Estimates, from a fitted model

For comparison, CaC3O7 has an ML-estimated volume per atom of 12.4 Å³.
-- ML-estimated atomic volume of ZrSe0.3S1.7 is 23.0 Å³
Answer: the room-temperature ML-estimated mean atomic volume of Y3Zn2 [C2/c, No. 15] is 25.5 Å³/atom.
Caption: Ca3Nd6Cu2Se3O20 unit cell. ML-estimated volume per atom: 13.83 Å³.